Estimated by a model fitted to DFT

V(100) [Im-3m] on a CrB(111) [Cmcm] substrate | ML-predicted r2SCAN+rVV10 | ideal work of separation: 4.75 J/m²
Cr2AlC(0001) [P6_3/mmc] on a La2BiO2(101) [I4/mmm] substrate | ML-predicted r2SCAN+rVV10 | ideal work of separation: 2.21 J/m²
Cmc21 Ge2ON2(110) on I-4 ZnGa2S4(100) | ML-predicted r2SCAN+rVV10 | ideal work of separation: 0.57 J/m²
ZrRh3(100) [Pm-3m] on a CoPt(100) [P4/mmm] substrate | ML-predicted r2SCAN+rVV10 | ideal work of separation: 4.68 J/m²
Ta(110) [Im-3m] on a CrN(100) [Fm-3m] substrate | ML-predicted r2SCAN+rVV10 (remark: this method failed a lab check: work of separation) | ideal work of separation: 2.62 J/m²
IrGe(011) [Pnma] on a TaSb2(001) [C2/m] substrate | ML-predicted r2SCAN+rVV10 | ideal work of separation: 2.94 J/m²
Pm-3m RbAu(110) on Fd-3m C(110) | ML-predicted r2SCAN+rVV10 | ideal work of separation: 0.98 J/m²
sinoite-type Si2N2O(010)/Ru(0001) interface | ML-predicted r2SCAN+rVV10 (remark: this method failed its lab check) | ideal work of separation: 2.55 J/m²
TaB2(10-11) [P6/mmm] on a LaMg3(110) [Fm-3m] substrate | ML-predicted r2SCAN+rVV10 | ideal work of separation: 2.57 J/m²
Mo3Al2C(110) [P4_132] on a ScAlN2(110) [Pmc2_1] [wurtzite (10-10)] substrate | ML-predicted r2SCAN+rVV10 (remark: this method failed a lab check: work of separation) | ideal work of separation: 2.84 J/m²
NiGe(001) [Pnma] on a RbLaO2(10-14) [R-3m] substrate | ML-predicted r2SCAN+rVV10 (remark: this method failed a lab check: work of separation) | ideal work of separation: 0.98 J/m²
PtTe(0001) [R-3m] on a ZrGeO4(001) [I4_1/a] substrate | ML-predicted r2SCAN+rVV10 (remark: this method failed a lab check: work of separation) | ideal work of separation: 0.37 J/m²
Au(100) [Fm-3m] on a Ni3Ge(111) [Pm-3m] substrate | ML-predicted r2SCAN+rVV10 | ideal work of separation: 2.97 J/m²
MoSi2(101) [I4/mmm] on a RbHoSe2(10-14) [R-3m] substrate | ML-predicted r2SCAN+rVV10 (remark: this method failed a lab check: work of separation) | ideal work of separation: 0.91 J/m²
Ca(110) [Fm-3m] on a Pt3Ge(112) [I4/mcm] substrate | ML-predicted r2SCAN+rVV10 | ideal work of separation: 3.8 J/m²
Pm-3m TmAu(100) on P21 HfZrO4(001) [ferroelectric hafnia (100)] | ML-predicted r2SCAN+rVV10 (remark: this method failed a lab check: work of separation) | ideal work of separation: 2.69 J/m²
sinoite-type Si2N2O(010)/Sc(0001) interface | ML-predicted r2SCAN+rVV10 (remark: this method failed its lab check) | ideal work of separation: 3.27 J/m²
Fm-3m Fe3Al(100) on Pnma CaSnO3(010) | ML-predicted r2SCAN+rVV10 (remark: this method failed a lab check: work of separation) | ideal work of separation: 2.68 J/m²
Pm-3m Pd3Sn(100) on Fd-3m LuRh2(100) | ML-predicted r2SCAN+rVV10 | ideal work of separation: 3.87 J/m²
LaCd(110) [Pm-3m] on a Cu(100) [Fm-3m] substrate | ML-predicted r2SCAN+rVV10 | ideal work of separation: 2.43 J/m²
Mg(10-10) [P6_3/mmc] on a NiSi(011) [Pnma] substrate | ML-predicted r2SCAN+rVV10 | ideal work of separation: 2.63 J/m²
Pm-3m Fe4N(100) on P63mc ZnO(11-20) | ML-predicted r2SCAN+rVV10 (remark: this method failed a lab check: work of separation) | ideal work of separation: 2.36 J/m²
Sb2Se3(100) [Pnma] on a SrTiO3(100) [Pm-3m] substrate | ML-predicted r2SCAN+rVV10 | ideal work of separation: 0.4 J/m²
Cr2AlC(0001) [P6_3/mmc] on a Sn(101) [I4_1/amd] substrate | ML-predicted r2SCAN+rVV10 | ideal work of separation: 3.25 J/m²